Surrogate-model predictions (not simulated directly):

1. AlPt/a-SiO₂ interface: ML-r2SCAN (remark: a learned potential made the glass; this method failed a lab check) WF_eff 4.18 eV
2. hexagonal W₃Se₂S₄ (space group P6̄m2): ML-r2SCAN+rVV10 estimated band gap 0.95 eV
3. monolayer BiOBr on Pt(111): ML-r2SCAN+rVV10 unrelaxed work of adhesion 0.48 J m⁻²
4. La₀.₉₃Ti₀.₀₇O₁.₅₃ glass: ML-r2SCAN+rVV10 (remark: a learned potential made the glass) energy of formation -3.67 eV/atom
5. CuP2Se (space group Pbca), N on Se's site: ML-HSE06 (remark: further charges may be stable) (0/-1) acceptor level above the valence band 0.46 eV
6. indium titanium oxynitride glass (Ti/(In+Ti) = 0.27, N/(N+O) = 0.82): ML-r2SCAN+rVV10 (remark: a learned potential made the glass) energy of formation -0.94 eV/atom
7. orthorhombic Ho₂AlCuTeS₄ (space group Pbam): ML-r2SCAN+rVV10 (remark: without LO-TO splitting) highest Γ-point phonon frequency 447 cm^-1
8. Ca3PbO (space group Pm-3m), (210) surface: ML-r2SCAN workfunction 2.95 eV
9. orthorhombic MnNb₂O₆ (space group Pbcn): ML-r2SCAN+U (remark: without LO-TO splitting) highest Γ-point phonon frequency 855 cm^-1
10. tetragonal Zr₄WGe₅Ga₅ (space group P4/nmm), (0 0 1)-oriented surface: ML-r2SCAN surface energy γ 1.21 J m⁻²
11. tetragonal Rb₃Ca₂Br₂Cl₅ (space group I4/mmm): ML-r2SCAN+rVV10 bulk modulus B 22.9 GPa
12. monoclinic AgMo₂O₄ (space group Cm): ML-r2SCAN+U estimated band gap 0.53 eV